Machine-learning estimates, not calculations

| crystal | space group | case | functional | remark | result |
|---|---|---|---|---|---|
| wurtzite AlN | P63mc | substitutional In on the Al sublattice paired with a Sn atom occupying an Al site | surrogate HSE06 | shallow levels aren't counted | +1/-1 level, VBM-referenced 4.44 eV |
| fcc Pt | - | In_Pt-V_Pt pair | ML-r2SCAN | - | long-range migration barrier 1.58 eV |
| TiN | Fm-3m | I migration by the vacancy mechanism, rock-salt, on N's site, paired with a vacancy of N | surrogate r2SCAN | - | long-range migration barrier 4.1 eV |
| GaP | F-43m | Sb migration by the interstitial mechanism, zinc-blende, charge +3 | surrogate r2SCAN | - | migration barrier 1.49 eV |
| 3C-SiC | - | N_C-V_C pair in charge state -2 | surrogate r2SCAN | - | migration barrier 3.84 eV |
| InGaZnO4 | P2/m | substitutional La on the In site next to interstitial In, an ordered alloy | surrogate HSE06 | - | complex binding energy for total charge +3 0.53 eV |
| α-Al2O3 | - | F on O's site next to interstitial Cl | surrogate HSE06 | - | binding energy (Fermi level at the conduction band's bottom) 1.15 eV |
| zinc-blende ZnTe | - | Al_Zn-Si_Zn pair | ML-estimated HSE06 | shallow levels aren't counted | thermodynamic +1/-1 level above the valence band 1.9 eV |
| cubic C | Fd-3m | interstitial Cl complexed with interstitial vanadium | ML-HSE06 | - | pairing energy for Clᵢ (q = 0) + vanadiumᵢ (q = 0) ⇌ (Clᵢ–vanadiumᵢ) (q = 0) (energy released on pairing) 3.26 eV |
| quartz (SiO2) | P3221 | vacancy of O next to interstitial Si | surrogate HSE06 | - | charge-conserving binding energy for v_O(0) + Si_i(+2) → v_O–Si_i(+2) 1.44 eV |
| diamond-cubic Ge | Fd-3m | complex of interstitial Li and a Li interstitial | ML-estimated HSE06 | - | binding energy of the pair in charge state 0 0 eV |
| monoclinic HfO2 | P21/c | As_O substitution next to an O_i interstitial | estimated HSE06 | shallow levels aren't counted | E(+3/+1) − E_VBM 2.46 eV |
| rutile SnO2 | - | N on the O sublattice with N at a site normally held by O as its nearest neighbour | ML-estimated HSE06 | shallow levels aren't counted | +3/+2 level, VBM-referenced 1.4 eV |
| TiO2 | P42/mnm | 0 state of Fe atom at an interstitial site, rutile | estimated r2SCAN | - | diffusion barrier 0.65 eV |
| hexagonal La2O3 | P-3m1 | single Be interstitial in the first coordination shell of the Al-on-La substitution | ML-predicted HSE06 | - | binding energy of the pair in charge state 0 0.58 eV |
| wurtzite BeO | - | Sr_Be-K_i complex | ML-estimated HSE06 | shallow levels aren't counted | +1/-1 ionization level above the VBM 7.95 eV |
| 2H-WSe2 | P63/mmc | Ni in place of one W atom next to a H atom at an interstitial site | estimated HSE06 | - | binding energy (positive if they attract) (Fermi level at the conduction band's bottom) 0.98 eV |
| c-Si | - | Na substituting for Si immediately neighbouring one Cu atom in place of a host Si atom | ML-HSE06 | shallow levels aren't counted | transition level for 0/-1 relative to the VBM 0.64 eV |
| 2H-MoS2 | P63/mmc | Nb on the Mo site next to Re on the Mo site | estimated HSE06 | - | binding energy (positive if they attract) (Fermi level at the conduction band's bottom) -0.07 eV |
| wurtzite GaN | - | one F atom in an interstitial position directly beside a single S atom replacing N | ML-HSE06 | - | binding energy (attraction positive) for S_N(+1) + F_i(-1) → S_N–F_i(0) 0.67 eV |
| zinc-blende GaSb | - | O replacing a Sb atom next to Si substituting for Ga | estimated HSE06 | - | binding energy of the complex formed via O_Sb(+1) + Si_Ga(+1) → O_Sb–Si_Ga(+2) 0.15 eV |
| bixbyite In2O3 | - | Hf_In substitution beside substitutional Be on the In sublattice | ML-HSE06 | shallow levels aren't counted | +1/0 charge-state transition energy above the VBM 0.82 eV |
| zinc-blende InP | F-43m | complex of a Sn_In substitution and a F interstitial | ML-predicted HSE06 | - | binding energy (positive if they attract) (Fermi level at the conduction band's bottom) 0.42 eV |
| orthorhombic Si2N2O | - | Sr_Si substitution beside Cl on the N site | estimated HSE06 | - | pair binding energy for a Fermi level at mid-gap 3.64 eV |
| beta-Si3N4 | - | complex of a Si atom occupying a N site and a K_i interstitial | estimated HSE06 | shallow levels aren't counted | E(+2/0) − E_VBM 2.49 eV |
| orthorhombic YF3 | - | interstitial Sb atoms carrying total charge +5 | ML-predicted r2SCAN | - | long-range migration barrier 2.46 eV |
| ZnS | F-43m | La atom at an interstitial site in charge state +3, zinc-blende | ML-r2SCAN | - | migration energy 1.47 eV |
| monoclinic ZrO2 | - | Ba atom occupying a Zr site next to a Cu atom occupying a Zr site | ML-predicted HSE06 | shallow levels aren't counted | E(0/-1) − E_VBM 0.92 eV |
| β-Ga2O3 | - | O interstitial beside a S atom occupying an O site | ML-estimated HSE06 | shallow levels aren't counted | ε(+2/0) − E_V 2.34 eV |
| BN | P63/mmc | migration of interstitial chromium, hexagonal, charge 0 | ML-estimated r2SCAN | - | migration barrier 0.28 eV |
| ZrSiO4 | I41/amd | Ta interstitial with charge 0, zircon-type | ML-r2SCAN | - | migration barrier 0.63 eV |
| CdTe | F-43m | interstitial molybdenum diffusion, zinc-blende, charge +1 | ML-r2SCAN | - | migration barrier 0.75 eV |